These calculated values have been blurred a little, so none is exact.

Turning to Fe_{i} migration in zinc blende ZnTe (charge state +1, unpaired electrons: 3) (remark: The search reached its limit of time before it had tried every likely hop, so a lower path is likelier than usual), the approximate r²SCAN 3D migration energy barrier E_m amounts to 0.53 eV.
Entry for Al for Si in plane 2 (site 2, with 4 Si as neighbours) at a contact of amorphous Ti0.33Si0.67 on Si, sample 4: approximate HSE06+SOC energy of segregation from the bulk = -0.6 eV.
Within the approximate r²SCAN approximation, the E(0/-) - E_VBM for the (C_{O} + N_{O}) complex in ordered Hf0.5Zr0.5O2 (Pc, ordered alloy) (remark: a level of C_O–N_O may be missing) takes the value about 2.43 eV.
Property: dopant energy in bulk Al0.5Ga0.5As relative to bulk GaAs; system: the Bi-on-As substitutional defect at the interface of Al0.5Ga0.5As on (001)-oriented GaAs (areal density 1.56 × 10¹⁴ cm⁻²); approximate HSE value: 0.28 eV.
The E(0/2-) - E_VBM for La on Hf's site next to La on Hf's site in HfZrO4 (Pc, an ordered alloy) (remark: the host may rearrange around La_Hf–La_Hf(0); La_Hf–La_Hf(-2) can rearrange into a lower defect; La_Hf–La_Hf can rearrange into a lower defect), according to approximate r²SCAN, is -0.01 eV.
In this work, the valence band offset (PtSSe relative to Mo0.5W0.5Se2) for a vertical Mo0.5W0.5Se2/PtSSe heterostructure of monolayers (remark: this method failed a lab check: barrier for holes) at the approximate r2SCAN+rVV10 with HSE06 band edges level is about -0.81 eV.
What does approximate HSE give for the pairing energy for neutral defects (positive means attraction) of the (In_{Hf} + N_{O}) complex in monoclinic HfO2? 1.7 eV.
Density functional theory with approximate r²SCAN puts the bulk-to-interface segregation energy ΔE_seg (Al0.5Ga0.5As bulk reference) for the C-on-As substitutional defect at the interface of Al0.5Ga0.5As on (001)-oriented GaAs (areal density 1.56 × 10¹⁴ cm⁻²) at -0.17 eV.
The E_rel (lowest found at r = 5.45 Å, q = 0, zero at the nearest pair) obtained with approximate r²SCAN for B on Si's site next to Bi on Si's site in diamond cubic Si (Fd-3m) is about 0.4 eV.
Applied to the (N_{O} + H_{i}) complex in α-SnO (P4/nmm), approximate HSE gives the pairing energy for E_F at the VBM (positive means attraction) as about 0.56 eV.
Our approximate HSE estimate of the pairing energy for E_F at the CBM (positive means attraction) for the (Ag_{Zn} + V_{O}) complex in wurtzite ZnO is about 2.0 eV.
For Sn on Si's site next to interstitial Fe in diamond cubic Si (Fd-3m), we find the approximate HSE E_CBM - E(+/0) to be -0.1 eV.
At the approximate HSE06+SOC level, the energy of segregation from the bulk for P for Ge in plane 4 (site 3, with 1 Ge and 3 Si as neighbours) at a contact of amorphous Ti0.50(Si,Ge)0.50 on Si0.5Ge0.5, sample 6 is -0.7 eV.
The approximate r²SCAN result for the highest transition-state energy among solute hops of O-vacancy-assisted migration of O-site S in β-Ga2O3 (charge state +2) is 1.82 eV.
Result for O-vacancy-assisted migration of O-site F in monoclinic ZrO2 (charge state +1), approximate HSE level, highest transition-state energy among solute hops: about 2.10 eV.
